Nb2Sb2Se3O3 (C2/m, #12) / ML-r2SCAN meta-GGA / rigidity modulus: 20.9 GPa
a-Ti0.59Hf0.2Al0.14Ta0.07O1.965 / ML-r2SCAN with HSE06's shift (remark: a learned potential made the glass; this method failed a lab check) / estimated optical band gap Eg from the Tauc plot: 4.16 eV